Te-site F in RhGeTe3 (space group No. 148) was studied in ML-r2SCAN+rVV10 with HSE06 band edges (remark: further charges may be stable), where its transition level ε(0/1+) measured from the VBM equals 0.26 eV.

Ca2CdS3 (space group No. 164) was studied in ML-r2SCAN and r2SCAN+rVV10, where its static dielectric constant κ equals 14.6.

amorphous Si52La48 oxynitride with 13% N was studied in ML-DFT (r2SCAN) (remark: a learned potential made the glass), where its ΔE_form equals -3.10 eV atom⁻¹.

Within ML-hybrid DFT (HSE06), MgEu(CN2)Br2 (space group No. 8) is found to have a predicted bandgap of 3.23 eV.

The (001) facet of Dy2Zr3Ni6Ge13 (space group No. 14) was studied in ML-DFT (r2SCAN), where its vacuum work function equals 4.51 eV.

amorphous 51Al2O3–32Y2O3–17La2O3 (mol%) was studied in ML-DFT (r2SCAN) (remark: a learned potential made the glass), where its zero-frequency dielectric constant equals 14.7.

Within ML-DFT (r2SCAN), Ti3Pt7 (space group No. 12) is found to have a predicted bandgap of 0.00 eV.

Within ML-r2SCAN+rVV10, the Nb(110)/1L MoSSe (S side down) contact is found to have a work of adhesion W_adh for rigid separation of 2.16 J m⁻².

Within ML-DFT (r2SCAN), Ca3BaGe4 (space group P3) is found to have a B_0 of 43.6 GPa.

A neutral missing Se atom in Sc2GeSnSe4 (space group No. 164) (μ_Se at the Se-rich limit) was studied in ML-hybrid DFT (HSE06), where its energy of formation equals 2.94 eV.

Within ML-hybrid DFT (HSE06), Ca4Y2In3Sn2HS14 (space group No. 2) is found to have an electronic part of the relative permittivity (ε_el) of 5.99.

Within ML-DFT (r2SCAN), the (010) facet of K2Na2IrO4 (space group No. 14) (from the bulk band edges) is found to have an ionisation energy of 3.46 eV.

Within ML-DFT (r2SCAN), CdAg6Sn2Hg2GeS12 (space group No. 161) is found to have a B_0 of 51.9 GPa.

Ba6NaLa3Al4O17 (space group No. 69) was studied in ML-hybrid DFT (HSE06), where its predicted bandgap equals 4.79 eV.

amorphous 41.8La2O3–49.6SiO2–8.5TiO2 (mol%) was studied in an ML model of a learned potential, where its ρ_mass equals 5.00 g/cm3.

Within ML-r2SCAN with HSE06 band edges, Pt2Te3 on top of 4H-SiC(000-1) (remark: this method failed a lab check) is found to have an n-type Schottky barrier of 1.51 eV.